Estimates, from a fitted model

For each compound: ML-estimated volume per atom V₀ [Å³]; ML-estimated thermal conductivity [W/(cm K)]; ML-estimated hardness [GPa]
Tb3Sm2O3F9, 13.70 0.0205 4.91
SrCd2As2O8, 13.91 0.0174 3.61
I4/mcm Ho5Ni2O, 20.9 0.0253 3.98
VHBr4, 25.4 0.0149 1.31
BaVAs2C8, 16.82 0.062 9.4
SrC2P1.75V0.25O2, 17.42 0.0262 4.50
ScAg2P2, 17.57 0.103 2.99
Rb3Pr3Ta4S16, 25.4 0.0079 2.48
Ce3SiCl3, 27.8 0.0093 2.81
K3SiH5O6, 11.98 0.0119 1.40
Sr2CeBe2N4, 14.18 0.0340 8.4
Se4Ta2V, 19.34 0.0175 4.36
Na3TiCS8, 21.9 0.0106 1.24
Li5Ga3F14, 10.46 0.0406 2.20
NbTe2Pb2ClO8, 16.66 0.0082 2.49
MgSnP2, 24.7 0.078 4.84
MnAs2O4N4F24, 13.63 0.0107 0.88
AlZrO3F, 11.23 0.0443 13.1
Cd3In5Sb3S6, 27.2 0.0167 2.10
Sr2HAs, 26.0 0.0251 2.74
O7P2Ru12Zn, 11.92 0.063 10.0
DyAl2C2, 13.01 0.316 10.2
H11NO13Cl, 9.77 0.0137 0.50
MnH8I4O2, 18.95 0.0105 0.90